Machine-learning estimates, not calculations

Within ML-predicted HSE, the Sn-C pair (Sn_Hf–C_i) in o-HfO2 [Pca21] is found to have a binding energy E_b (Fermi level at the host's own trapped hole's level, positive = bound) of 0.27 eV.

Within ML-estimated HSE, Cl migration by the interstitial mechanism in SiC [P63mc] (4H, charge +3) is found to have a migration barrier of 2.22 eV.

Within ML-predicted HSE, the W-Ga pair (W_Ga–Ga_i) in wurtzite GaN [P63mc] (remark: shallow levels aren't counted) is found to have a charge-state transition level (+4/+3) referenced to the VBM of 0.65 eV.

The B-W pair (B_In–W_In) in InGaZnO4 [P2/m] (an ordered alloy) was studied in estimated HSE, where its binding energy E_b (Fermi level at the conduction band minimum, positive = bound) equals 0.32 eV.

Cl migration by the interstitial mechanism in Si [Fd-3m] (diamond-cubic, charge -1) was studied in estimated r²SCAN, where its migration barrier equals 1.16 eV.

The N-P pair (N_B–P_B) in h-BN was studied in ML-HSE, where its binding energy E_b (Fermi level in the middle of the gap, positive = bound) equals 1.02 eV.

Within surrogate HSE, Bi on Ge's site next to interstitial Cu in zinc-blende SiGe [F-43m] (an ordered alloy) is found to have a binding energy E_b ((Bi_Ge-Cu_i)^0 formed from Bi_Ge^+1 + Cu_i^-1, positive = bound) of 0.57 eV.

The Ba-Cu pair (Ba_Zr–Cu_Zr) in m-ZrO2 was studied in ML-HSE (remark: shallow levels aren't counted), where its charge-state transition level (-2/-3) referenced to the VBM equals 2.09 eV.

C_i diffusion in θ-Al2O3 (doubly positive) was studied in ML-predicted r²SCAN, where its migration barrier equals 1.12 eV.

Within ML-predicted HSE, the Sr-Zn pair (Sr_Zn–Zn_i) in zincite (ZnO) is found to have a binding energy E_b (neutral defects, positive = bound) of 0.38 eV.

Ca migration by the vacancy mechanism in W [Im-3m] (bcc, on W's site, paired with a vacancy of W) was studied in estimated r²SCAN, where its migration barrier equals 2.1 eV.

The Mg-Cr pair (Mg_Ga–Cr_i) in zinc-blende GaP was studied in estimated HSE (remark: shallow levels aren't counted), where its charge-state transition level (0/-1) referenced to the VBM equals 1.85 eV.